Surrogate-model predictions

We ran ML-estimated r2SCAN+rVV10 on TeO₂(110) with a Pt₂B(0001) overlayer (remark: this method failed a lab check: work of separation) and found that its work of separation (WoS) is 1.04 J m⁻².

When Ca₃SiO(110) with a RbTmO₂(0001) overlayer is calculated with ML-estimated r2SCAN+rVV10, the work of separation (WoS) is 0.38 J m⁻².

When CoSn(101̄0) with a Ru(101̄1) overlayer is calculated with ML-estimated r2SCAN+rVV10, the work of separation (WoS) is 3.83 J m⁻².

We ran ML-estimated r2SCAN+rVV10 on LiF(100) with a KCl(100) overlayer and found that its work of separation (WoS) is 0.26 J m⁻².